Machine-learning estimates, not calculations

We ran ML-DFT-HSE06 on the Be_i-Mn_i associate in theta-aluminum oxide and found that its binding energy (positive if they attract) (Be_i(+2) + Mn_i(+3) → Be_i–Mn_i(+5)) is -2.11 eV.
When interstitial Li next to interstitial N in wurtzite BeO in P63mc is calculated with ML-DFT-HSE06, the binding energy (positive if they attract) (between neutral defects) is 6.32 eV.
When the K_Ga-Y_Ga associate in β-gallium(III) oxide is calculated with estimated DFT-HSE06 (remark: shallow levels aren't counted), the transition level above valence band (+1/0) is 0.63 eV.
When the Ge_Ga-Mn_Ga associate in 3C-gallium phosphide is calculated with ML-DFT-HSE06, the binding energy (positive if they attract) (between neutral defects) is 2.05 eV.
When interstitial molybdenum diffusion in zinc blende ZnSe (net charge 0) is calculated with surrogate DFT-HSE06, the migration barrier is 0.98 eV.
When the Ga_C-Sc_Si associate in 4H-silicon carbide is calculated with estimated DFT-HSE06 (remark: shallow levels aren't counted), the transition level above valence band (+3/+2) is 0.1 eV.
We ran estimated DFT-HSE06 on the Be_Ga-Na_Ga associate in cubic gallium antimonide and found that its binding energy (positive if they attract) (Be_Ga(-1) + Na_Ga(-1) → Be_Ga–Na_Ga(-2)) is 0.01 eV.
When the Li_Hf-Be_i associate in monoclinic hafnia is calculated with ML-estimated DFT-HSE06 (remark: shallow levels aren't counted), the transition level above valence band (-1/-3) is 5.38 eV.
When the Mo_B-Sn_B associate in hexagonal boron nitride is calculated with ML-predicted DFT-HSE06 (remark: shallow levels aren't counted), the transition level above valence band (+1/0) is 2.61 eV.
We ran ML-DFT-HSE06 on the Ga_O-Na_Zr associate in ordered Hf0.5Zr0.5O2 in Pc, No. 7 (compositionally ordered alloy) and found that its binding energy (positive if they attract) (Ga_O(+1) + Na_Zr(-3) → Ga_O–Na_Zr(-2)) is 1.53 eV.
We ran ML-DFT-HSE06 on the As_Si-Hf_Si associate in alpha-quartz silica (remark: shallow levels aren't counted) and found that its transition level above valence band (+1/-1) is 4.12 eV.
When the Mg_Zn-Sc_Zn associate in zinc blende ZnS in F-43m, No. 216 is calculated with estimated DFT-HSE06, the binding energy (positive if they attract) (Fermi level at the valence band's top) is 0.08 eV.
We ran ML-DFT-HSE06 on interstitial Cr next to interstitial H in zinc-blende GaAs in F-43m and found that its binding energy (positive if they attract) (Cr_i(+1) + H_i(-1) → Cr_i–H_i(0)) is 1.18 eV.
We ran surrogate DFT-HSE06 on Co on C's site next to interstitial C in C in Fd-3m (remark: shallow levels aren't counted) and found that its transition level above valence band (-1/-2) is 4.97 eV.
We ran ML-estimated DFT-HSE06 on a pair made of a sulfur-for-nitrogen substitution and vanadium in an interstitial position in hexagonal gallium nitride and found that its binding energy (positive if they attract) (S_N(+1) + vanadium_i(+3) → S_N–vanadium_i(+4)) is -1.6 eV.
We ran surrogate DFT-HSE06 on the Hf_Zr-Mg_Si associate in zircon-type ZrSiO4 and found that its binding energy (positive if they attract) (Fermi level at mid-gap) is 0.18 eV.